Calculated results with some random noise added

## β-Ga2O3, Li_Ga substitutional defect immediately neighbouring a single Ca atom replacing Ga
approximate HSE06 results
transition level for -2/-3 relative to the VBM: 2.51 eV

## InGaZnO4 (space group P2/m), complex of a N atom occupying an O site and a Zn_Ga substitution, an ordered alloy
approximate HSE06 results
-1/-2 level relative to the VBM: 2.55 eV

## α-Al2O3 (space group R-3c), Hf-on-Al substitution next to Ga substituting for Al
approximate HSE06 results
transition level for +1/-1 relative to the VBM: 6.5 eV

## wurtzite GaN (space group P63mc), C on Ga's site next to interstitial N
approximate HSE06 results
E(+2/+1) − E_VBM: 1.52 eV

## h-BN (space group P63/mmc), Be on B's site next to Be on B's site
approximate HSE06 results
(-1/-2) level measured from the valence band maximum: 2.04 eV

## 4H-SiC, vanadium-on-silicon substitution neighboring a carbon interstitial
approximate hybrid DFT (HSE06) results
(0/-1) acceptor level above the valence band: 2.18 eV

## monoclinic ZrO2, first-neighbour pair formed by the Ge_Zr substitutional defect and substitutional Sc on the Zr site
approximate HSE06 results
transition level above valence band (0/-1): 1.19 eV

## HfSiO4 (space group I41/amd), nearest-neighbor pair of a Si atom occupying a Hf site and B replacing a Si atom
approximate HSE06 results
0/-1 charge-state transition energy above the VBM: 1.72 eV

## zinc-blende GaAs, O at an As site paired with substitutional Si on the Ga sublattice
approximate HSE06 results
location of ε(+2/0) above the valence band edge: 0.28 eV

## HfZrO4 (space group Pc), one Ta atom in place of a host Hf atom and substitutional Ga on the Hf site on neighbouring sites, an ordered alloy
approximate HSE06 results
ε(+1/0) above the valence band maximum: 1.25 eV

## polar orthorhombic HfO2, one H atom in an interstitial position with the C-on-O substitution as its nearest neighbour
approximate HSE06 results
+1/-1 charge-state transition energy above the VBM: 2.91 eV

## rhombohedral LaAlO3, La vacancy
approximate HSE06 results
position of the -1/-2 level above the VBM: 0.69 eV

## 2H-AlN, O_N-Si_Al complex
approximate HSE06 results
remark: at or just beyond a band edge in HSE06
location of ε(-1/-2) above the valence band edge: 5.45 eV

## zinc-blende GaSb (space group F-43m), vacant antimony site next to a hydrogen interstitial
approximate HSE06 results
remark: v_Sb–H_i(-1) can rearrange into a lower defect; v_Sb–H_i(-3) can rearrange into a lower defect; v_Sb–H_i can rearrange into a lower defect; at or just beyond a band edge in HSE06
position of the -1/-3 level above the VBM: 1.44 eV

## C (space group Fd-3m), S on C's site next to S on C's site
approximate HSE06 results
energy of the 0/-1 transition above the valence band top: 3.67 eV

## cubic Y2O3, Ge_Y-H_i complex
approximate HSE06 results
remark: some electrons of Ge_Y–H_i(-4) may be the host's own
(-2/-4) level measured from the valence band maximum: 5.67 eV